Surrogate-model predictions

compound	theory	remark	ideal work of separation [J m⁻²]
Fm-3m Ag(100) on P42/mnm TaO2(110)	surrogate r²SCAN+rVV10	-	1.15
cubic Mo<sub>3</sub>Ga(110) with a tetragonal Sr<sub>2</sub>Nb<sub>5</sub>O<sub>9</sub>(001) overlayer	surrogate r²SCAN+rVV10	-	2.55
Zr-ended 211 MAX-type Zr<sub>2</sub>SnC(0001) with an Au(001) overlayer	surrogate r²SCAN+rVV10	this method has passed no lab check, and failed one on pairs that react	4.18
Pnma NiGe(011) on Pm-3m NbIr3(110)	surrogate r²SCAN+rVV10	-	3.76
orthorhombic KNbO<sub>3</sub>(100) with a rhombohedral NaTmS<sub>2</sub>(10-14) overlayer	surrogate r²SCAN+rVV10	-	0.47
cubic CsHgF<sub>3</sub>(100) with a hexagonal WC(10-10) overlayer	surrogate r²SCAN+rVV10	this method failed a lab check: work of separation	1.28
rock salt-type MgO(001) with a Pd(001) overlayer	surrogate r²SCAN+rVV10	this method failed a lab check: a work of adhesion's change between two substrates	1.04
baryte-type BaSO<sub>4</sub>(100) with a Pt(111) overlayer	surrogate r²SCAN+rVV10	this method failed a lab check: a work of adhesion's change between two substrates	0.52